Machine-learning estimates, not calculations

KCl(100) [Fm-3m] covered by HfSiO4(100) [I4_1/amd]
functional: estimated r2SCAN+rVV10
ideal work of separation: 0.49 J m-2

interface between Ca(001) and ZnWO4(010)
functional: estimated r2SCAN+rVV10
remark: this method failed a lab check: a work of adhesion's change between two substrates
ideal work of separation: 1.88 J m-2

Sr4P2O(001) [I4/mmm] covered by SrPd2(100) [Fd-3m]
functional: estimated r2SCAN+rVV10
remark: this method failed a lab check: work of separation
ideal work of separation: 1.53 J m-2

NaBr(100) [Fm-3m] covered by HfSiS(001) [P4/nmm]
functional: estimated r2SCAN+rVV10
remark: this method failed a lab check: work of separation
ideal work of separation: 0.22 J m-2